Machine-learning estimates, not calculations

formula	symmetry	system	theory	result
α-Al2O3	-	complex of cadmium substituting for aluminum and hafnium at an aluminum site	surrogate HSE06	binding energy (positive if they attract) (between neutral defects) 6.46 eV
ZnSe	F-43m	mobile interstitial Mn [+3], zinc-blende	surrogate r2SCAN	migration enthalpy 0.83 eV